crystal & space group & theory & reflectance (550 nm) [%] \\
\hline
O3Mn4Si & P4/mmm & ML-r²SCAN & 42.6 \\
Mg4Al6Ni2Ge3W9 & I4mm, tetragonal & ML-r²SCAN & 52.1 \\
Sn2Au6Sr & P4/mmm, tetragonal & ML-r²SCAN & 62.0 \\
Au8Ni4Ba & I4/mmm, tetragonal & ML-r²SCAN & 54.6 \\